According to ML-r²SCAN, HoMo<sub>15</sub>C<sub>8</sub> (P1, #1) has a root mean square (RMS) electron velocity on the Fermi surface of 2.7 ×10⁵ m/s. According to ML-r2SCAN+rVV10, Sr3Sc2Se6 (C2/c) has a stiffness coefficient c<sub>12</sub> of 28 GPa. According to ML-r²SCAN, KBe<sub>2</sub>(BO<sub>3</sub>)Cl<sub>2</sub> (R32, #155) has a lattice vibrational free energy at 298 K of 58 meV atom⁻¹. According to ML-r²SCAN, Mg<sub>2</sub>Co<sub>3</sub>Al<sub>9</sub> (Cmcm, #63) has a Debye temperature θ<sub>D</sub> from the average phonon frequency of 482 K. According to ML-r2SCAN+rVV10, GdY<sub>7</sub>AsP<sub>7</sub>Se<sub>4</sub> (Pbcn, #60) has a V/N of 22 Å3/atom. According to ML-r²SCAN, LuPd<sub>4</sub>P<sub>2</sub> (P4<sub>2</sub>/mnm, #136) has a C<sub>abs</sub>/V of a small sphere in water (700–1350 nm) of 5.5 μm²/μm³. According to ML-r²SCAN, Cu<sub>4</sub>Ni<sub>2</sub>Pd<sub>2</sub>Ru<sub>3</sub> (C2/m, #12) has a Ranganathan–Ostoja-Starzewski anisotropy index of 1.2. At the ML-r²SCAN level, Co<sub>13</sub>Pt<sub>2</sub> (P-1, #2) shows a plasma frequency along the direction where it is lowest of 5.3 eV.